Estimated by a model fitted to DFT

Calculations on I4/m Hf5Te4(110) on P63/mmc NbSe2(0001) with ML-r²SCAN+rVV10 yield a work of separation of 1 J/m².

With ML-r²SCAN+rVV10, we obtain for Li3Sb(110) deposited on NaRhO2(0001) a work of separation of 0.7 J/m².

Calculations on Fm-3m PtSn2(110) on P4/nmm SnO(001) with ML-r²SCAN+rVV10 (remark: this method failed a lab check: work of separation) yield a work of separation of 0.4 J/m².

Calculations on ZrC(100) deposited on TaB2(10-11) with ML-r²SCAN+rVV10 yield a work of separation of 2.3 J/m².

With ML-r²SCAN+rVV10, we obtain for MgB-terminated MgB2(10−14) with a Cd(0001) overlayer (remark: this method has passed no lab check, and failed one on pairs that react) a work of separation of 1.4 J/m².

With ML-r²SCAN+rVV10, we obtain for ZnSe(110) deposited on YPtSb(110) a work of separation of 0.9 J/m².

Calculations on I4/mmm MoSi2(101) on P-31c Ti3O(10-11) with ML-r²SCAN+rVV10 yield a work of separation of 4.2 J/m².

With ML-r²SCAN+rVV10, we obtain for YB6(111) deposited on K2PdCl6(111) (remark: this method failed a lab check: work of separation) a work of separation of 0.9 J/m².

Calculations on Immm Li2PdO2(011) on Pnma SrCaGe(100) with ML-r²SCAN+rVV10 yield a work of separation of 1.1 J/m².

Calculations on VRh3(100) deposited on HfSe3(001) with ML-r²SCAN+rVV10 (remark: this method failed a lab check: work of separation) yield a work of separation of 2 J/m².

With ML-r²SCAN+rVV10, we obtain for Ti-terminated Ti2GaC(0001) with a Hf(0001) overlayer (remark: this method has passed no lab check, and failed one on pairs that react) a work of separation of 4.2 J/m².

Calculations on V3S(100) deposited on ZnF2(110) with ML-r²SCAN+rVV10 (remark: this method failed a lab check: work of separation) yield a work of separation of 1.6 J/m².

Calculations on SiTe2(0001) deposited on InSb(100) with ML-r²SCAN+rVV10 (remark: this method failed a lab check: work of separation) yield a work of separation of 0.4 J/m².

With ML-r²SCAN+rVV10, we obtain for CoSi2(110) deposited on PdCu3(110) a work of separation of 3.5 J/m².

With ML-r²SCAN+rVV10, we obtain for Fe4N(111) deposited on Mg3Sb2(0001) (remark: this method failed a lab check: work of separation) a work of separation of 1.9 J/m².

With ML-r²SCAN+rVV10, we obtain for LiTa3O8(110) deposited on Cs2PbCl6(110) a work of separation of 0.3 J/m².